Crystal  Space group  Theory  Elastic tensor component C66 [GPa]
V4NiMo5Pt2  Immm  ML-DFT-r2SCAN  109.5
Sr8Co2PtN8  C2/m  ML-DFT-r2SCAN  34.2
Ra6Sr4Hf5S20  P42/mnm  ML-r²SCAN+rVV10  33.0
B2SbN  I-42d  ML-DFT-r2SCAN  140.9
YScCo2Hf  Imm2  ML-DFT-r2SCAN  41.3
KPbPS4  Fmmm  ML-r²SCAN+rVV10  8.0
S6H4BF3N2Se  P-1  ML-r²SCAN+rVV10  6.9
Ba3Sb2Se7  C2/c  ML-r²SCAN+rVV10  16.7
Ti2CuAuSi2  Pmc21  ML-DFT-r2SCAN  93.2
La3AlIn3Bi2Au  I4/mmm  ML-DFT-r2SCAN  36.1
La8As3Se4  C2/m  ML-r²SCAN+rVV10  30.7
Nd2GaO3N  I4mm  ML-DFT-r2SCAN  118.0
Ag5Rh  P4/mmm  ML-DFT-r2SCAN  30.0
Y2Mn2O5  Pbam  ML-r²SCAN+U  52.6
Mn2NbV3(TiO4)6  P1  ML-r²SCAN+U  59.2
MnNi6Ir2  P-1  ML-DFT-r2SCAN  131.4
Cu2As3Al  P-4m2  ML-DFT-r2SCAN  15.2
Dy2Rh3Ge5  C2/c  ML-DFT-r2SCAN  56.1
C12H14NiF2N2O8  C2/m  ML-r²SCAN+rVV10  8.6
CuNiP4O12  C2  ML-r²SCAN+U and HSE06  42.5
Y2Sc3Ga15Pd10  Cmcm  ML-DFT-r2SCAN  50.3
Ca4Cr2CuC5  C2/m  ML-DFT-r2SCAN  29.1
LaPdRuMo2  I-4m2  ML-DFT-r2SCAN  48.9
Pt3Pd5  Cmmm  ML-DFT-r2SCAN  80.0